Estimated by a model fitted to DFT

We ran ML-HSE06 hybrid DFT on a substitutional bromine impurity at the oxygen site next to a vacant oxygen site in argutite (GeO2) and found that its binding energy (positive if they attract) (Br_O(+1) + v_O(+2) → Br_O–v_O(+3)) is -0.12 eV.
We ran surrogate HSE06 hybrid DFT on a substitutional arsenic impurity at the oxygen site next to a vacant oxygen site in α-Al2O3 [R-3c] and found that its binding energy (positive if they attract) (As_O(+3) + v_O(+2) → As_O–v_O(+5)) is -0.84 eV.
We ran ML-estimated HSE06 hybrid DFT on the lithium interstitial next to the nickel interstitial in fluorite CaF2 (remark: shallow levels aren't counted) and found that its transition level above valence band (+2/+1) is 4.67 eV.
We ran ML-estimated r2SCAN meta-GGA on migration of the Sn_C–Va_C pair in SiC [P63mc] (4H, 2- charge state) and found that its migration barrier is 5.13 eV.
We ran ML-HSE06 hybrid DFT on a substitutional boron impurity at the hafnium site next to an oxygen interstitial in monoclinic HfO2 [P21/c] (remark: shallow levels aren't counted) and found that its transition level below conduction band (0/-1) is 4.03 eV.
When a substitutional hafnium impurity at the titanium site next to a vacant oxygen site in rutile (TiO2) is calculated with ML-HSE06 hybrid DFT, the binding energy (positive if they attract) (Hf_Ti(0) + v_O(+1) → Hf_Ti–v_O(+1)) is -0.23 eV.
When migration of the phosphorus interstitial in AlN [P63mc] (wurtzite, 3+ charge state) is calculated with ML-predicted r2SCAN meta-GGA, the migration barrier is 1.48 eV.
We ran ML-estimated HSE06 hybrid DFT on a substitutional magnesium impurity at the molybdenum site next to a substitutional yttrium impurity at the molybdenum site in 2H-MoS2 (remark: shallow levels aren't counted) and found that its transition level above valence band (-2/-3) is 1.41 eV.
When a substitutional molybdenum impurity at the gallium site next to a substitutional nitrogen impurity at the oxygen site in beta-Ga2O3 is calculated with estimated HSE06 hybrid DFT (remark: shallow levels aren't counted), the transition level above valence band (+4/+2) is 0.5 eV.
We ran ML-predicted HSE06 hybrid DFT on Hf on Ga's site next to interstitial H in wurtzite GaN [P63mc] and found that its binding energy (positive if they attract) (Hf_Ga(+1) + H_i(+1) → Hf_Ga–H_i(+2)) is -0.27 eV.
We ran ML-predicted HSE06 hybrid DFT on the iron interstitial next to the potassium interstitial in cubic diamond (C) (remark: shallow levels aren't counted) and found that its transition level above valence band (+1/0) is 3.48 eV.
When a substitutional zinc impurity at the silicon site next to the copper interstitial in α-quartz SiO2 is calculated with surrogate HSE06 hybrid DFT, the binding energy (positive if they attract) (Zn_Si(-1) + Cu_i(+1) → Zn_Si–Cu_i(0)) is 2.71 eV.